Rough figures, taken from calculations and perturbed at random

According to approximate HSE06, a single Fe atom replacing Ga paired with substitutional Ge on the Ga site at nearest-neighbour distance in β-Ga2O3 has a transition level above valence band (+1/0) of 3.33 eV. At the approximate HSE06 level, the Si_Hf-Ta_Hf pair in monoclinic HfO2 (remark: some electrons of Si_Hf–Ta_Hf(-2) may be the host's own) shows a (-1/-2) level measured from the valence band maximum of 5.45 eV. According to approximate HSE06, Ca on the Zr sublattice and a single Mg atom replacing Zr side by side in monoclinic ZrO2 (remark: the host may rearrange around Ca_Zr–Mg_Zr(0); the host may rearrange around Ca_Zr–Mg_Zr(-1)) has a transition level above valence band (0/-1) of 0.93 eV. At the approximate HSE06 level, substitutional Zr on the In sublattice paired with an In vacancy in bixbyite In2O3 in Ia-3 (remark: the host may rearrange around Zr_In–v_In(+1)) shows a thermodynamic charge transition level (+1/-2) from the valence band of 1.33 eV. At the approximate HSE06 level, interstitial C as a nearest neighbour of Ge occupying one Si site in silicon shows a transition level above valence band (0/-1) of 1.04 eV. According to approximate HSE06, Sc on Si's site next to interstitial O in 4H-SiC in P63mc has a 0/-1 thermodynamic level (from VBM) of 0.57 eV.